These calculated values have been blurred a little, so none is exact

cubic BN, nearest-neighbour pair of a single C atom replacing B and Si occupying one B site by approximate HSE06 -> binding energy (positive if they attract) (between neutral defects) 2.59 eV